Estimates, from a fitted model

Table. ML-estimated band gap [eV].
RbLiSe0.2S0.8: 3.53
RbIn0.95Al0.05Se2: 2.48
Ga5Al2Mg4CsTe15: 1.86
S3In4: 1.01
La0.6Nd0.4O0.7H1.6: 2.67
hexagonal GaCl3O9 (#173): 6.63
LiTa0.3P0.7O3: 5.07
NbMg2P3: 1.17
AlOBr (aluminum oxide bromide): 6.38
Ag2ZrTeS0.36O5.64: 3.11
Sr2Ni0.75Zn0.25TeO6: 3.85
CaErPS: 2.08
AsOsO: 1.51
Se0.95S0.05: 1.91
Ba3Zn2Cd3Si3S14: 3.54
FeGeN2: 1.58